Compound  Symmetry  Theory  Debye sound velocity v$_{D}$ [km/s]
Sn$_{5}$YSi$_{2}$  Immm  ML-r²SCAN  2.1
tristrontium tungstate  R$\bar{3}$c  ML-r2SCAN+U  3.0
YCu$_{7}$Ge$_{2}$PtAu$_{2}$  C222  ML-r²SCAN  2.1
Fe$_{4}$Al$_{4}$ScMg$_{4}$Y$_{3}$  F$\bar{4}$3m  ML-r²SCAN  3.6
Fe2Nb4O9  Cc  ML-r2SCAN+U  3.8
Pd$_{2}$Y  Cmcm  ML-r²SCAN  2.3
barium hexafluoroantimonate  C2  ML-r2SCAN+rVV10  1.7
TaSb2O6  Amm2  ML-r2SCAN+U  3.3
InSc$_{3}$Hf$_{6}$P$_{3}$S$_{10}$  P2$_{1}$  ML-r²SCAN  2.7
Bi$_{2}$NbHf  P4mm  ML-r²SCAN  1.7
Ni$_{2}$Ga$_{9}$In$_{2}$Y$_{4}$Ca  I$\bar{4}$m2  ML-r²SCAN  3.1
In8Cu3Ag4Au  P-3m1  ML-r²SCAN  1.7
Ca3PdCr2  Cmmm  ML-r²SCAN  2.7
Tl4CdBr6  R-3c  ML-r2SCAN+rVV10  1.3
Cr₄AlZnTe₈  F4̄3m, #216  ML-r²SCAN  2.3
AuNi$_{2}$Ta$_{3}$Se$_{7}$  P$\bar{6}$m2  ML-r2SCAN+rVV10  2.1
C8H12ScNaO10  P-1  ML-r2SCAN+rVV10  2.8
GaSrON  Pca2$_{1}$  ML-r²SCAN  3.5
Au$_{5}$Pd$_{15}$Sn$_{8}$Ba$_{4}$  I4/mmm  ML-r²SCAN  1.7
SrTi4Si4  I4/m  ML-r²SCAN  4.4
Sn$_{3}$SrCa$_{4}$  I4/mmm  ML-r²SCAN  2.7
LaBiSe3  P21/m  ML-r2SCAN+rVV10  2.0
CuZr$_{2}$GeSi$_{2}$  Fmmm  ML-r²SCAN  4.1
CoSc$_{2}$YSe$_{8}$  P$\bar{3}$m1  ML-r2SCAN+rVV10  2.0